# Estimates from a network trained on simulations for real and hypothetical materials (not first-principles results)

When a neutral vacancy on the zirconium sublattice in Pd2Se3Zr [P21/m, no. 11] (at the Zr-rich extreme) is calculated with ML-r²SCAN+rVV10, the energy of formation is 5.5 eV. We ran ML-r²SCAN+rVV10 on amorphous Se0.76Ga0.16In0.08 (remark: a learned potential made the glass) and found that its ρ is 4.7 g cm⁻³.